According to ML-r²SCAN+D3, amorphous Ge14Si16S24Se46 (remark: a learned potential made the glass) has a formation energy per atom of -0.33 eV per atom.
At the ML-DFT (r2SCAN) level, the (001) face of MnNaAs (P4/nmm) shows a γ_surf of 0.25 J/m2.